According to ML-r2SCAN on a learned potential's paths, bismuth diffusing interstitially in HgBi (Fm$\bar{3}$m) (path: the easiest) has an activation barrier for hopping of 0.09 eV.
According to ML-r2SCAN on a learned potential's paths, strontium diffusing interstitially in SrCa$_2$Mg$_3$ (P4/mmm) (path: the easiest) has an activation barrier for hopping of 0.24 eV.
According to ML-r2SCAN on a learned potential's paths, nickel diffusion via vacancies in InNiAgPt (P2$_1$/c) (path: the easiest) has an activation barrier for hopping of 1.33 eV.
According to ML-HSE06 on a learned potential's paths, vanadium diffusion via vacancies in silver orthovanadate (Ag$_3$VO$_4$) (R3c) (ion charge: 3, path: the easiest) has an activation barrier for hopping of 1.56 eV.
At the ML-HSE06 on a learned potential's paths level, beryllium diffusion via vacancies in MgBe$_4$Se$_5$ (P6$_1$22) (ion charge: 2, path: the easiest) shows an activation barrier for hopping of 1.12 eV.
At the ML-r2SCAN on a learned potential's paths level, gadolinium diffusing interstitially in Gd$_2$TeO$_6$ (P2$_1$2$_1$2$_1$) (ion charge: 3, path: the easiest) shows an activation barrier for hopping of 1.14 eV.
At the ML-r2SCAN on a learned potential's paths level, Ga migration by the vacancy mechanism in CaPdGa3 (Cmcm) (path: the easiest) shows an activation barrier for hopping of 0.58 eV.
At the ML-r2SCAN on a learned potential's paths level, strontium diffusing interstitially in strontium zirconium trioxide (SrZrO$_3$) (Pm$\bar{3}$m) (ion charge: 2, path: the easiest) shows an activation barrier for hopping of 1.10 eV.
At the ML-r2SCAN on a learned potential's paths level, Lu migration by the interstitial mechanism in Lu7Ge6As9Se21 (P-31m) (charge: 1, path: the easiest) shows an activation barrier for hopping of 1.63 eV.
At the ML-r2SCAN on a learned potential's paths level, platinum diffusion via vacancies in VPt$_8$ (I4/mmm) (path: the easiest) shows an activation barrier for hopping of 1.44 eV.
At the ML-r2SCAN on a learned potential's paths level, gallium diffusion via vacancies in La$_2$MgGa$_{10}$ (I4/mmm) (path: the easiest) shows an activation barrier for hopping of 0.31 eV.
According to ML-r2SCAN+rVV10 on a learned potential's paths, sulfur diffusion via vacancies in CsLiZnS$_2$ (I$\bar{4}$m2) (ion charge: -2, path: the easiest) has an activation barrier for hopping of 1.00 eV.
At the ML-r2SCAN on a learned potential's paths level, nitrogen diffusion via vacancies in BaHf$_6$N$_8$ (P2/c) (path: the easiest) shows an activation barrier for hopping of 2.38 eV.
At the ML-r2SCAN on a learned potential's paths level, gallium diffusing interstitially in Sr$_3$Ga$_4$ (Cmcm) (path: the easiest) shows an activation barrier for hopping of 0.56 eV.
According to ML-r2SCAN on a learned potential's paths, gallium diffusion via vacancies in Sr$_3$GaN$_3$ (Pnma) (ion charge: 1, path: the easiest) has an activation barrier for hopping of 1.84 eV.
At the ML-HSE06 on a learned potential's paths level, sodium diffusion via vacancies in Na$_8$TaNb$_7$O$_{24}$ (R3) (ion charge: 1, path: the easiest) shows an activation barrier for hopping of 1.08 eV.